Calculated results with some random noise added

[approximate r2SCAN] In2O3, He(i) with charge 0, bixbyite: activation energy for migration (in all three dimensions) = 1.05 eV
[approximate r2SCAN] LaAlO3, interstitial Fe atom in charge state 0, rhombohedral (remark: At the highest saddle the closed shell isn't the lowest electronic state; If the spin changes on the way, to 2 unpaired electrons, the barrier in r2SCAN could be as low as 1.96 eV; If the spin changes on the way, to 2 unpaired electrons, the barrier in HSE06 could be as low as 1.80 eV): migration barrier (in all three dimensions) = 2.8 eV
[approximate r2SCAN] SrTiO3, N_O with a neighbouring V_O in the +1 charge state, tetragonal (remark: The test that the top is a first-order saddle didn't settle): diffusion barrier (in all three dimensions) = 1.22 eV
[approximate HSE06] GaAs, Pd_int in charge state 0, zinc-blende: rate-limiting migration barrier (in all three dimensions) = 0.22 eV
[approximate r2SCAN] MoS2, Ru in interstitial configuration carrying total charge 0, bulk 2H (remark: At the highest saddle the closed shell isn't the lowest electronic state; If the spin changes on the way, to 2 unpaired electrons, the barrier in r2SCAN could be as low as 0.87 eV; If the spin changes on the way, to 2 unpaired electrons, the barrier in HSE06 could be as low as 0.78 eV): migration barrier (within the (0 0 1) plane) = 1.4 eV
[approximate r2SCAN] GeO2, Ti interstitial [+4], α-quartz: hopping barrier for long-range diffusion (along [0 0 1]) = 1.07 eV
[approximate r2SCAN] LiTaO3, interstitially diffusing Cl carrying total charge -1, rhombohedral (remark: In r2SCAN another form that isn't compact lies up to 0.3 eV below the one that the barrier counts from): migration barrier (in all three dimensions) = 0.89 eV
[approximate r2SCAN] YF3, +3 state of the interstitial La atom, orthorhombic (remark: In r2SCAN a form with the displaced host atom further from the guest, or the host further rearranged, lies up to 0.4 eV below the lowest compact form): activation energy for migration (within the (1 0 0) plane) = 1.73 eV